Machine-learning estimates, not calculations

{"formula": "4H-SiC", "case": "empty Si lattice site and an interstitial Cr atom on neighbouring sites", "xc": "surrogate HSE06", "remark": "shallow levels aren't counted", "+1/0 thermodynamic level (from VBM) [eV]": 0.91}
{"formula": "alpha-quartz SiO2", "sg": "P3221", "case": "complex of Be at a Si site and an extra, interstitial H atom", "xc": "surrogate HSE06", "binding energy (Fermi level at mid-gap) [eV]": 3.97}
{"formula": "Hf0.5Zr0.5O2 in hafnia's polar orthorhombic form, with Hf and Zr in alternate (001) planes", "case": "nearest-neighbour pair of substitutional Zn on the Zr site and the Ta_Hf substitutional defect", "xc": "ML-predicted HSE06", "remark": "shallow levels aren't counted", "transition level below conduction band (0/-1) [eV]": 4.51}
{"formula": "θ-Al2O3", "sg": "C2/m", "case": "Be_Al-C_i complex", "xc": "ML-predicted HSE06", "remark": "shallow levels aren't counted", "E(+1/0) − E_VBM [eV]": 2.85}
{"formula": "polar orthorhombic HfO2", "case": "complex of substitutional B on the Hf sublattice and La on the Hf site", "xc": "estimated HSE06", "complex binding energy, B_Hf(+1) + La_Hf(+1) → B_Hf–La_Hf(+2) [eV]": 1.56}
{"formula": "monoclinic ZrO2", "case": "nearest-neighbor pair of Mo on the Zr site and Cd on the Zr site", "xc": "ML-estimated HSE06", "defect-pair binding energy for Cd_Zr(-2) + Mo_Zr(-1) → Cd_Zr–Mo_Zr(-3) [eV]": -0.22}
{"formula": "wurtzite AlN", "sg": "P63mc", "case": "In occupying one Al site and one Fe atom in an interstitial position on neighbouring sites", "xc": "ML-HSE06", "binding energy for E_F pinned at the valence band's top [eV]": 0.01}